Calculated results with some random noise added

We ran approximate HSE06 on Ti on Hf's site next to a vacancy of O in baddeleyite-type HfO2 and found that its neutral-state association energy is 1 eV.

When the Si-on-B substitution as a nearest neighbour of the N monovacancy in hexagonal BN is calculated with approximate HSE06, the binding energy (positive if they attract) (Si_B(-1) + v_N(-1) → Si_B–v_N(-2)) is 3.61 eV.

We ran approximate HSE06 on the Ga_Si substitutional defect directly beside Sn on the Si sublattice in α-quartz SiO2 (P3221) (remark: the host may rearrange around Ga_Si–Sn_Si(+1)) and found that its defect-pair binding energy for Ga_Si(+1) + Sn_Si(0) → Ga_Si–Sn_Si(+1) is 0.62 eV.

When the Si_C-H_i pair in 4H-SiC is calculated with approximate HSE06, the binding energy (attraction positive) for Si_C(0) + H_i(+1) → Si_C–H_i(+1) is 0.5 eV.

When Al on Ge's site next to Al on Ge's site in α-quartz GeO2 (P3121) is calculated with approximate HSE06 (remark: the host may rearrange around Al_Ge–Al_Ge(+1); a lower state of Al_Ge–Al_Ge(+1) may be missing), the complex binding energy for total charge +1 is 1.59 eV.

When a vacancy left by a missing O atom immediately neighbouring P occupying one Si site in zircon, ZrSiO4 is calculated with approximate HSE06, the neutral-state association energy is 1.58 eV.

We ran approximate HSE06 on substitutional Si on the In site as a nearest neighbour of the N-on-O substitution in bixbyite In2O3 and found that its binding energy when E_F lies at mid-gap is 0.74 eV.

We ran approximate HSE06 on the V_O-V_O pair in hexagonal La2O3 (P-3m1) and found that its binding energy (positive if they attract) (v_O(+1) + v_O(+1) → v_O–v_O(+2)) is -0.13 eV.

We ran approximate HSE06 on Si substituting for N beside Hf at a Si site in β-Si3N4 and found that its binding energy (positive if they attract) (Hf_Si(0) + Si_N(-1) → Hf_Si–Si_N(-1)) is 0.2 eV.

We ran approximate HSE06 on Ge on Ga's site next to N on O's site in β-Ga2O3 and found that its binding energy of the pair in charge state 0 is 0.95 eV.

We ran approximate HSE06 on the N_O substitutional defect adjacent to Sn substituting for Zn in wurtzite ZnO and found that its neutral binding energy is 3.06 eV.

We ran approximate HSE06 on Ge on Y's site next to a vacancy of Y in cubic Y2O3 (remark: Ge_Y–v_Y(+2) can rearrange into a lower defect; the host may rearrange around Ge_Y–v_Y(+2); a lower state of Ge_Y–v_Y(+2) may be missing; the host may rearrange around v_Y(+1)) and found that its binding energy of the pair in charge state +2 is 1.11 eV.

We ran approximate HSE06 on S on the P sublattice next to the P monovacancy in zinc-blende GaP (remark: S_P–v_P can rearrange into a lower defect; v_P can rearrange into a lower defect) and found that its binding energy (attraction positive) for S_P(+1) + v_P(+1) → S_P–v_P(+2) is -0.09 eV.

We ran approximate HSE06 on a Mg vacancy beside a Na atom occupying a Mg site in rock-salt MgO and found that its binding energy with the Fermi level at the conduction band's bottom is -1.11 eV.

We ran approximate HSE06 on As at a Te site beside Ag on the Cd site in zinc-blende CdTe (remark: the host may rearrange around Ag_Cd–As_Te(0); the host may rearrange around As_Te(+1)) and found that its complex binding energy for total charge 0 is 0.47 eV.

We ran approximate HSE06 on Li replacing a Ga atom beside In at a Ga site in wurtzite GaN and found that its energy released by the reaction In_Ga(0) + Li_Ga(-1) → In_Ga–Li_Ga(-1) is -0.19 eV.